Machine-learning estimates, not calculations

Crystal  Theory  Remark  Work of separation [J/m²]
zinc(0001) [P6_3/mmc]/YNi2(111) [Fd-3m] interface  surrogate r2SCAN+rVV10  -  3.2
zirconia(001) [P4_2/nmc]/iron diselenide (010) [Pnnm] interface  surrogate r2SCAN+rVV10  -  0.7
Cmcm ZrGe2(010) on Fd-3m YPt2(110)  surrogate r2SCAN+rVV10  -  3.2
Zn(0001) on Sc-ended ScB2(11−21) (aluminium diboride structure)  surrogate r2SCAN+rVV10  this method has passed no lab check, and failed one on pairs that react  1.9
aluminum phosphide (110) [F-43m]/potassium zinc fluoride (100) [Pm-3m] interface  surrogate r2SCAN+rVV10  -  1.6
vanadium(110)/dimolybdenum nitride (001)  surrogate r2SCAN+rVV10  this method has passed no lab check, and failed one on pairs that react  5
R-3m KPrS2(10-14) on I-42d ZnSnSb2(110)  surrogate r2SCAN+rVV10  -  0.5
cobalt aluminide (110)/BaO-terminated barium stannate (001)  surrogate r2SCAN+rVV10  this method failed a lab check: a work of adhesion's change between two substrates  0.8
YGe(111) [Cmcm]/copper aluminum oxide (10-10) [P6_3/mmc] interface  surrogate r2SCAN+rVV10  this method failed a lab check: work of separation  1.3
zinc germanium nitride (010) [Pna2_1]/aluminum nitride (10-10) [P6_3mc] interface  surrogate r2SCAN+rVV10  -  2.3
P-6m2 WC(11-20) on I4/mmm NbGa3(101)  surrogate r2SCAN+rVV10  -  3.7
silicon(111) [Fd-3m]/yttrium platinum antimonide (110) [F-43m] interface  surrogate r2SCAN+rVV10  -  2.4
PtSn2(111) [Fm-3m]/ZrNi3(0001) [P6_3/mmc] interface  surrogate r2SCAN+rVV10  -  2.4
indium antimonide (111)A [F-43m]/Na2PtO2(010) [Immm] interface  surrogate r2SCAN+rVV10  -  0.7
CoGa(111) [Pm-3m]/TbZn(110) [Pm-3m] interface  surrogate r2SCAN+rVV10  -  3.6
Ca5P3O12F(0001) [P6_3/m]/cadmium diarsenide (100) [I4_122] interface  surrogate r2SCAN+rVV10  -  0.7
Pm-3m Ni3Si(111) on Fm-3m Ba2MgWO6(100)  surrogate r2SCAN+rVV10  this method failed a lab check: work of separation  1.3
CaMg2As2(0001) [P-3m1]/Sr3Ti2O7(001) [I4/mmm] interface  surrogate r2SCAN+rVV10  -  1.2
zinc selenide (110) [F-43m]/bismuth ferrite (11-20) [R3c] interface  surrogate r2SCAN+rVV10  -  1.1
barium titanate (100) [P4mm]/praseodymium oxyiodide (001) [P4/nmm] interface  surrogate r2SCAN+rVV10  -  0.4
osmium(0001) [P6_3/mmc]/thallium antimony telluride (01-12) [R-3m] interface  surrogate r2SCAN+rVV10  this method failed a lab check: work of separation  1.9
bismuth(01-12) [R-3m]/magnesium metavanadate (001) [C2/m] interface  surrogate r2SCAN+rVV10  this method failed a lab check: work of separation  0.3
palladium thiophosphate (0001) [P-3m1]/tungsten diselenide (0001) [P6_3/mmc] interface  surrogate r2SCAN+rVV10  -  0.2
Fm-3m Al(100) on Pm-3m VIr3(111)  surrogate r2SCAN+rVV10  -  4.6
chromium aluminum carbide (0001) [P6_3/mmc]/PtCoO2(0001) [R-3m] interface  surrogate r2SCAN+rVV10  -  7.6
Cu3Sn(001) [Pmmn]/NaTlO2(10-14) [R-3m] interface  surrogate r2SCAN+rVV10  this method failed a lab check: work of separation  0.8
I41md NbAs(101) on R-3m Bi(0001)  surrogate r2SCAN+rVV10  -  0.8
P4/mbm Hf3Si2(100) on I41/amd Mo2N(100)  surrogate r2SCAN+rVV10  -  3.4
platinum diselenide (0001) [P-3m1]/bismuth vanadate (001) [Pbcn] interface  surrogate r2SCAN+rVV10  this method failed a lab check: work of separation  0.3
Zr3O(11-23) [R-3c]/tantalum dioxide (100) [P4_2/mnm] interface  surrogate r2SCAN+rVV10  -  2.7
CuAu(101) on CeO2(110) (fluorite structure)  surrogate r2SCAN+rVV10  this method failed a lab check: a work of adhesion's change between two substrates  1
Fm-3m Rh2P(110) on P63mc MoN(10-11)  surrogate r2SCAN+rVV10  -  3